formula & space group & case & theory & remark & result \\
\hline
difluorophenol & P2_12_12_1, no. 19 & - & ML-r2SCAN+rVV10 & - & shear modulus of elasticity 5.8 GPa \\
Mg20.6Si16.2Ta3.6O54.8N4.8 glass & - & - & ML-DFT-r2SCAN & a learned potential made the glass & formation energy E_f -2.77 eV atom⁻¹ \\
Ca4Nb2O9 & P2_1/c, no. 14 & interchange of one Ca atom and one Nb atom, charge: 0 & ML-DFT-r2SCAN & - & energy cost of swapping two nearby atoms 2.10 eV \\
a-Sc$_{0.49}$Si$_{0.48}$Y$_{0.03}$O$_{1.74}$ & - & - & ML-DFT-r2SCAN & a learned potential made the glass & estimated bandgap with tail states 4.29 eV \\